Estimates, from a fitted model

Each compound, then its ML-estimated forbidden gap [eV]
CoZn2O3 | 3.00
Lu₀.₁₉Pr₀.₈₁VO₄ | 3.34
Zn₀.₈Pb₀.₂S | 2.47
IrSb2.91Ge0.09 | 0.38
H₉NSe₃ | 3.16
GaNO₈Sc₄Si | 4.83
Zr₀.₇₁Co₀.₂₉O₂ | 2.22
Ir₃La₄O₆S₆ [R3̄] | 1.33
Br₃N₃Sc₂ | 2.69
Cs2SnBr0.18Cl5.82 | 4.48
CaCN₁.₅O₀.₅ | 5.24
Mn0.4Cd0.6Se | 2.22
Ca0.1Sr0.9O | 5.64
Eu3MgSi3O10 | 2.87
Nd5Cr3CdS13 | 1.23
O₄Pt₂Ti | 1.29